Crystal, Theory, Remark, Predicted optical gap E_opt from Tauc extrapolation [eV]
melt-quenched amorphous Si26.3Sr6.5B3.2O64, ML-r²SCAN with HSE06's shift, a learned potential made the glass; this method failed a lab check, 6.7
melt-quenched amorphous Mg20.5Zr11.3In10O58.2, ML-r²SCAN with HSE06's shift, a learned potential made the glass; this method failed a lab check, 4.1